{"compound": "Ti–As–Se–S glass (30 at.% Ti, 12 at.% As, 6 at.% Se and 52 at.% S)", "method": "ML-r²SCAN with HSE06's shift", "remark": "a learned potential made the glass; this method failed a lab check", "estimated optical band gap (Tauc) [eV]": 1.88}
{"compound": "TaSiOx glass (Ta:Si = 86:14)", "method": "ML-r²SCAN with HSE06's shift", "remark": "a learned potential made the glass; this method failed a lab check", "estimated optical band gap (Tauc) [eV]": 4.76}
{"compound": "BMgOx glass (B:Mg = 93:7)", "method": "ML-r²SCAN with HSE06's shift", "remark": "a learned potential made the glass; this method failed a lab check", "estimated optical band gap (Tauc) [eV]": 7.77}
{"compound": "Ge–As–Te–S glass (14 at.% Ge, 61 at.% As, 9 at.% Te and 16 at.% S)", "method": "ML-r²SCAN with HSE06's shift", "remark": "a learned potential made the glass; this method failed a lab check", "estimated optical band gap (Tauc) [eV]": 0.85}
{"compound": "amorphous Hf57Lu33Si10 oxide", "method": "ML-r²SCAN with HSE06's shift", "remark": "a learned potential made the glass; this method failed a lab check", "estimated optical band gap (Tauc) [eV]": 5.58}
{"compound": "amorphous N61Si39 oxynitride with 39% N", "method": "ML-r²SCAN with HSE06's shift", "remark": "a learned potential made the glass; this method failed a lab check", "estimated optical band gap (Tauc) [eV]": 3.95}
{"compound": "Hf0.64Si0.32Nb0.04Ox glass", "method": "ML-r²SCAN with HSE06's shift", "remark": "a learned potential made the glass; this method failed a lab check", "estimated optical band gap (Tauc) [eV]": 4.91}
{"compound": "amorphous Mg95Ta5 oxide", "method": "ML-r²SCAN with HSE06's shift", "remark": "a learned potential made the glass; this method failed a lab check", "estimated optical band gap (Tauc) [eV]": 4.45}